Machine-learning estimates, not calculations

GaN, tin-on-gallium substitution neighboring interstitial chromium by ML-HSE06 (remark: shallow levels aren't counted) => (3+/2+) CTL above the VBM 1.1 eV
monoclinic HfO₂, cadmium-on-hafnium substitution neighboring a lutetium-on-hafnium substitution by ML-HSE06 (remark: shallow levels aren't counted) => (-/3-) CTL above the VBM 1.53 eV
4H-SiC (space group P63mc), Ni on Si's site next to a vacancy of C by estimated HSE06 (remark: shallow levels aren't counted) => (0/-) CTL above the VBM 2.19 eV
Si, substitutional silver dopant neighboring interstitial vanadium by estimated HSE06 (remark: shallow levels aren't counted) => (2+/+) CTL above the VBM 0.13 eV
beta-Ga2O3 (space group C2/m), C on O's site next to Se on O's site by ML-HSE06 (remark: shallow levels aren't counted) => (6+/4+) CTL above the VBM 0.94 eV
monoclinic ZrO2 (space group P21/c), C on O's site next to interstitial Li by estimated HSE06 (remark: shallow levels aren't counted) => (5+/+) CTL above the VBM 2.72 eV
wurtzite ZnO (space group P63mc), Ta on Zn's site next to interstitial F by ML-HSE06 (remark: shallow levels aren't counted) => (2+/+) CTL above the VBM 2.1 eV
ZnTe, sulfur-on-tellurium substitution neighboring a tellurium monovacancy by ML-HSE06 (remark: shallow levels aren't counted) => (2+/0) CTL above the VBM 1.01 eV
A-type La₂O₃, bromine-on-oxygen substitution neighboring a hafnium-on-lanthanum substitution by estimated HSE06 (remark: shallow levels aren't counted) => (2+/0) CTL above the VBM 4.5 eV
ordered Hf₀.₅Zr₀.₅O₂ (space group #7), arsenic-on-zirconium substitution neighboring a titanium-on-zirconium substitution, ordered alloy by surrogate HSE06 (remark: shallow levels aren't counted) => (-/2-) CTL above the VBM 3.92 eV
theta-Al2O3 (space group C2/m), Si on Al's site next to Te on O's site by ML-predicted HSE06 (remark: shallow levels aren't counted) => (2+/+) CTL above the VBM 1 eV
diamond (C), interstitial copper neighboring interstitial potassium by ML-HSE06 (remark: shallow levels aren't counted) => (2+/+) CTL above the VBM 1.99 eV
β-Si₃N₄ (space group #176), barium-on-silicon substitution neighboring a zinc-on-silicon substitution by ML-predicted HSE06 (remark: shallow levels aren't counted) => (0/-) CTL above the VBM 1.16 eV
InGaZnO₄ (space group #10), tin-on-zinc substitution neighboring interstitial hydrogen, ordered alloy by ML-estimated HSE06 (remark: shallow levels aren't counted) => (3+/+) CTL above the VBM 2.68 eV
rutile GeO₂, arsenic-on-oxygen substitution neighboring a titanium-on-germanium substitution by ML-predicted HSE06 (remark: shallow levels aren't counted) => (3+/+) CTL above the VBM 1.32 eV
AlN, titanium-on-aluminum substitution neighboring interstitial cobalt by ML-HSE06 (remark: shallow levels aren't counted) => (0/-) CTL above the VBM 5.08 eV
α-quartz SiO2 (space group P3221), Sb on Si's site next to interstitial Cr by ML-predicted HSE06 (remark: shallow levels aren't counted) => (0/-) CTL above the VBM 5.92 eV
2H-WSe2 (space group P63/mmc), Al on W's site next to La on W's site by ML-estimated HSE06 (remark: shallow levels aren't counted) => (+/0) CTL above the VBM 0.06 eV
GaP, lanthanum-on-gallium substitution neighboring interstitial carbon by ML-HSE06 (remark: shallow levels aren't counted) => (2+/+) CTL above the VBM 0.1 eV
romarchite (SnO), carbon-on-tin substitution neighboring a magnesium-on-tin substitution by ML-HSE06 (remark: shallow levels aren't counted) => (2+/0) CTL above the VBM 0.08 eV
zinc-blende ZnS, silver-on-zinc substitution neighboring a fluorine-on-sulfur substitution by estimated HSE06 (remark: shallow levels aren't counted) => (+/0) CTL above the VBM 0.18 eV